Estimates, from a fitted model

Columns: ML-estimated bulk modulus B [GPa]; ML-estimated shear modulus G [GPa]; ML-estimated volume per atom [Å³]
In5RbS8: 48 20.5 23.8
divanadium phosphide: 190 109 12.81
Sb1.2As1.8SeBr: 27 13.1 27.6
RuTiCa3O7: 140 59 12.06
BiBaH5: 20 12.8 16.18
Fe2Sb: 100 30.7 15.37
Ti2Ge2Rh7: 220 89 14.15
RuSrO4: 68 24.5 14.77